Estimated by a model fitted to DFT

Calculations on Cmce BaB2Se6(001) on Pbam Bi2Al4O9(010) with surrogate r²SCAN+rVV10 yield a work of separation (WoS) of 0.2 J/m^2.

Calculations on the hexagonal WSe₂ (0001)/tetragonal BiOCl (001) interface with surrogate r²SCAN+rVV10 yield a work of separation (WoS) of 0.3 J/m^2.